K2Bi3SF9 (F-43m, #216)
functional: ML-GW (G₀W₀@r2SCAN)
estimated E_g: 5.41 eV

Cs2GeSe2S (C2/m, #12)
functional: ML-r2SCAN+rVV10
estimated E_g: 2.32 eV